Predictions of a model fitted to DFT for known or invented materials (not calculations):

## MgSi₂ in #98, substitutional S impurity at the Si site, under the most favorable growth conditions for the defect
ML-r2SCAN with HSE06 band edges results
remark: further charges may be stable
midgap formation energy: 2.34 eV

## Zn₂TaN₃ in #12, Ta vacancy, under the most favorable growth conditions for the defect
ML-r2SCAN with HSE06 band edges results
remark: further charges may be stable
midgap formation energy: 5.40 eV

## Cu₃PSe₄ in #121, substitutional N impurity at the Se site, under the most favorable growth conditions for the defect
ML-r2SCAN with HSE06 band edges results
remark: further charges may be stable
midgap formation energy: 1.97 eV

## Ga3AlN4 in Pm, N on Al's site, in the growth that favours it most
ML-r2SCAN with HSE06 band edges results
remark: further charges may be stable
midgap formation energy: 8.49 eV

## BaSc2Si3O10 in P21/m, Li on Sc's site, in the growth that favours it most
ML-r2SCAN with HSE06 band edges results
remark: further charges may be stable
midgap formation energy: 0.10 eV

## Mg₂AcInSe₅ in #36, Ac-on-Mg antisite, under the most favorable growth conditions for the defect
ML-r2SCAN+rVV10 with HSE06 band edges results
remark: further charges may be stable
midgap formation energy: 0.62 eV

## Ba₂YGaTe₅ in #36, substitutional La impurity at the Ba site, under the most favorable growth conditions for the defect
ML-r2SCAN+rVV10 with HSE06 band edges results
remark: further charges may be stable
midgap formation energy: -0.22 eV

## BiTlIr2S6 in P21/m, Bi vacancy, in the growth that favours it most
ML-r2SCAN with HSE06 band edges results
remark: further charges may be stable
midgap formation energy: 1.04 eV